ML estimates (not first-principles results):

ML-r²SCAN with HSE06 band edges gives a Ta3B4/GaN(000-1) Schottky contact (remark: this method failed a lab check) an electron barrier height of 0.55 eV.
ML-r²SCAN+rVV10 gives face-centered cubic Au(111) on top of trigonal Hf2N2S(0001) (remark: this method failed a lab check) an ideal work of separation of 1.01 J/m^2.
ML-r2SCAN predicts that lead in ruthenium at 900 K has a ΔG_seg at grain boundaries of -0.99 eV.
ML-r2SCAN gives AlTaTi (P6_3/mmc) a r2SCAN plasma frequency of 3.02 eV.